Estimates for ideal, clean interfaces

We ran surrogate r2SCAN+rVV10 on Pt(111) bonded to C40-type VSi2(11−21) (remark: this method has passed no lab check, and failed one on pairs that react) and found that its work of separation (WoS) is 4.64 J/m^2.
When I4/mmm Pt2Si(112) on Pm-3m TiTc(100) is calculated with surrogate r2SCAN+rVV10, the work of interfacial separation is 3.71 J/m^2.
When Pm-3m TlBr(110) on Ibam SiS2(100) is calculated with surrogate r2SCAN+rVV10, the work of interfacial separation is 0.16 J/m^2.
We ran surrogate r2SCAN+rVV10 on P6/mmm NbAu2(10-10) on Cmmm Nb5B6(010) and found that its work of interfacial separation is 4.57 J/m^2.
When YP(100) on a ScSb(100) substrate is calculated with surrogate r2SCAN+rVV10, the work of interfacial separation is 1.64 J/m^2.
When Ag(111) on a Cu3Au(100) substrate is calculated with surrogate r2SCAN+rVV10, the work of interfacial separation is 2.78 J/m^2.
When TmIn3(111) on a TaB(010) substrate is calculated with surrogate r2SCAN+rVV10, the work of interfacial separation is 3.54 J/m^2.
When ZnWO4(111) on a MgTe(10-10) substrate is calculated with surrogate r2SCAN+rVV10, the work of interfacial separation is 0.65 J/m^2.